Values estimated by a neural network for materials that may not exist.

Task: estimate the ML-r2SCAN meta-GGA result for Ga2 Mg1 O6 Si1 (space group P-1, #2).
Answer: ε_inf 3.2

Task: estimate the ML-r2SCAN+rVV10 with HSE06 band edges result for the YTaO4(010)/Rh(111) interface.
Answer: φ_Bn 1.5 eV